{"formula": "BaNiTeO6", "sg": "P312, no. 149", "xc": "ML-r²SCAN", "minimal lattice thermal conductivity (k_min) [W m⁻¹ K⁻¹]": 1.09}
{"formula": "SiCu2Sb2O4Te2", "sg": "I4/mmm", "xc": "ML-r2SCAN+rVV10", "remark": "probably metallic, and in good metals electrons carry most of the heat", "minimal lattice thermal conductivity (k_min) [W m⁻¹ K⁻¹]": 0.802}